Surrogate-model predictions

ML-HSE06 hybrid DFT gives the complex formed by a missing Hf atom and a missing Hf atom in HfO₂ (space group Pca2₁) (remark: shallow levels aren't counted) a (8−/4−) CTL above the VBM of 2.57 eV.
ML-estimated HSE06 hybrid DFT predicts that the complex formed by a S-for-Si substitution and a Cl-for-C substitution in 4H-SiC has a binding energy (Cl_C⁰ + S_Si⁰ -> (Cl_C-S_Si)⁰, > 0 is attractive) of 2.29 eV.
ML-estimated HSE06 hybrid DFT predicts that B on Al's site next to Ba on Al's site in wurtzite AlN (space group P63mc) has a binding energy (B_Al⁰ + Ba_Al⁻ -> (B_Al-Ba_Al)⁻, > 0 is attractive) of 0.81 eV.
surrogate HSE06 hybrid DFT gives the complex formed by interstitial Mn and a N-for-O substitution in HfZrO₄ (space group Pc) (an ordered alloy) a binding energy (neutral pair from neutral constituents, > 0 is attractive) of 2.53 eV.
estimated HSE06 hybrid DFT predicts that the complex formed by interstitial Fe and a Sb-for-Si substitution in zinc-blende SiGe (space group F4̄3m) (an ordered alloy) has a binding energy (Sb_Si⁺ + Feᵢ⁺ -> (Sb_Si-Feᵢ)²⁺, > 0 is attractive) of -0.3 eV.
ML-estimated HSE06 hybrid DFT gives the complex formed by a Zr-for-Zn substitution and a Si-for-Zn substitution in cubic ZnTe (remark: shallow levels aren't counted) a (2+/4+) CTL below the CBM of 1.74 eV.
estimated HSE06 hybrid DFT predicts that the complex formed by an Y-for-Ga substitution and a Li-for-Ga substitution in wurtzite GaN (remark: shallow levels aren't counted) has a (0/+) CTL above the VBM of 0.11 eV.
estimated HSE06 hybrid DFT predicts that the complex formed by a Sb-for-Mg substitution and a F-for-O substitution in MgO (space group Fm3̄m) has a binding energy (F_O⁺ + Sb_Mg⁻ + 2 e⁻ -> (F_O-Sb_Mg)²⁻, > 0 is attractive) of 1.6 eV.